Machine-learning estimates, not calculations

C migration by the interstitial mechanism in Al2O3 (space group C2/m) (θ-phase, charge +2) was studied in ML-predicted r2SCAN, where its long-range migration barrier equals 1.2 eV.

Within ML-estimated DFT-HSE06, B on Ga's site next to interstitial vanadium (V, which isn't a vacancy) in beta-Ga2O3 (space group C2/m) is found to have a binding energy of the complex (neutral pair from neutral constituents, positive if bound) of 0.8 eV.

Within ML-HSE06, the Cr interstitial and Lu on the Hf sublattice side by side in polar orthorhombic HfO2 is found to have a binding energy with pair and constituents neutral of 3.66 eV.

Cr in interstitial configuration in charge state +4 in rutile SnO2 was studied in ML-r2SCAN, where its migration barrier equals 1.27 eV.

Within ML-HSE06, Ti on W's site next to Ti on W's site in bulk 2H-WS2 (remark: shallow levels aren't counted) is found to have a charge transition level (-2/-3) below the conduction band minimum of 0.14 eV.

Within surrogate HSE06, a complex of rhenium in place of one zirconium atom and tungsten replacing a hafnium atom in Hf0.5Zr0.5O2 in hafnia's polar orthorhombic form, with Hf and Zr in alternate (001) planes is found to have a complex binding energy with E_F at the host's own trapped hole's level of -0.47 eV.

A complex of As on the Si site and Fe substituting for Si in alpha-quartz SiO2 was studied in ML-estimated HSE06 (remark: shallow levels aren't counted), where its +1/0 thermodynamic level (from VBM) equals 1.12 eV.

A nearest-neighbor pair of magnesium in place of one boron atom and a F_As substitution in cubic BAs (space group F-43m) was studied in ML-estimated HSE06, where its binding energy (positive if they attract) (F_As(+2) + Mg_B(-1) → F_As–Mg_B(+1)) equals 2.79 eV.

Interstitial Ti in charge state +3 in 4H-SiC was studied in ML-predicted r2SCAN, where its migration barrier equals 2.71 eV.

Within ML-estimated r2SCAN, the Sb interstitial, q = +3 in germanium is found to have an activation energy for migration of 1.4 eV.

Within surrogate HSE06, substitutional N on the O sublattice next to Ti in place of one In atom in bixbyite In2O3 (remark: shallow levels aren't counted) is found to have a ε(+4/+3) above the valence band maximum of 0.88 eV.

Within ML-HSE06, Mg on the Si site next to a Sr atom occupying a Hf site in HfSiO4 (space group I41/amd) is found to have a stabilization energy of the pair in Mg_Si(-2) + Sr_Hf(-2) → Mg_Si–Sr_Hf(-4) of -1.48 eV.